Within ML-r2SCAN+rVV10, C3H10CdNO7P (Cc) is found to have an effective mass of holes of 10.7 m_0. La$_4$TlCl$_{13}$ (P$\bar{3}$c1, no. 165) was studied in ML-r2SCAN+rVV10, where its effective mass of holes equals 2.39 m_0. Within ML-r2SCAN+U, Ca$_2$TiWO$_6$ (P2$_1$/c, no. 14) is found to have an effective mass of holes of 3.7 m_0. Within ML-r2SCAN+rVV10, SnCl$_4$·2H$_2$O (Pbcn, no. 60) is found to have an effective mass of holes of 4.3 m_0. Ca$_3$Ti$_3$Ga$_4$B$_2$O$_{18}$ (Cc, no. 9) was studied in ML-DFT (r2SCAN), where its effective mass of holes equals 10.7 m_0. TiGeF$_6$ (P$\bar{1}$, no. 2) was studied in ML-DFT (r2SCAN), where its effective mass of holes equals 1.64 m_0. Within ML-DFT (r2SCAN), CsK$_2$ZnH$_5$ (I4/mcm, no. 140) is found to have an effective mass of holes of 1.22 m_0. Within ML-r2SCAN+rVV10, Ba$_3$TeO$_2$ (P$\bar{3}$m1, no. 164) is found to have an effective mass of holes of 0.87 m_0. C$_{12}$H$_{24}$Br$_2$Fe$_6$S$_3$B (R3, no. 146) was studied in ML-r2SCAN+rVV10, where its effective mass of holes equals 26.8 m_0. Within ML-DFT (r2SCAN), Ca$_3$SiTeO$_8$ (I4$_1$22, no. 98) is found to have an effective mass of holes of 4.5 m_0. Na$_2$CoP$_4$O$_{12}$ (Cc, no. 9) was studied in ML-r2SCAN+U, where its effective mass of holes equals 17.1 m_0. Within ML-r2SCAN+U, Zn$_2$MnSnO$_6$ (P1, no. 1) is found to have an effective mass of holes of 3.3 m_0.